# Predictions of a model fitted to DFT for possibly hypothetical materials

Crystal & Symmetry & System & Theory & Remark & Result \\
\hline
monoclinic HfO$_2$ (10$\bar{1}$)/V$_3$B$_4$ (001) interface & - & - & ML-r²SCAN+rVV10 & - & shortest interatomic distance across the interface 1.9 Å \\
AgInSi2O6 & C2/c & - & ML-r2SCAN meta-GGA & - & lattice vibrational free energy at 600 K -28 meV atom⁻¹ \\
HfTl$_2$Se$_3$ & P2$_1$/m & Er$_\text{Tl}$ center & ML-HSE06 hybrid DFT & further charges may be stable; 4f levels left out & E$_c$ − ε(+/0) 0.0 eV \\
Y5HfSb6 & C2/m & - & ML-r²SCAN+rVV10 & - & colour parameter L* 70 \\